Machine-learning estimates for known or invented materials (not simulated directly).

ML-DFT-HSE06 run on amorphous Ga25S28Ge47 (remark: a learned potential made the glass) finished: estimated band gap Eg excluding band-tail states = 1.88 eV
an ML model of a learned potential run on a-Ge–Si–Te (28 at.% Ge, 9 at.% Si and 63 at.% Te) finished: mass per unit volume = 5.01 g/cm³